* VRh₃(111) on top of cubic ZrO₂(111), coincidence cell 2: ML-r²SCAN+rVV10 with HSE06 band edges (remark: this method failed a lab check) electron barrier 1.59 eV
* Sm(0001) on top of ε-GaSe(0001): ML-r²SCAN+rVV10 with HSE06 band edges (remark: this method failed a lab check; 4f levels left out) electron barrier 1.15 eV
* Lu(0001) on top of SrMg₂N₂(101̄1): ML-r²SCAN+rVV10 with HSE06 band edges (remark: this method failed a lab check) electron barrier 0.71 eV
* PtSn₂(110) on top of AgInO₂(011̄2): ML-r²SCAN+rVV10 with HSE06 band edges (remark: this method failed a lab check) electron barrier 0.00 eV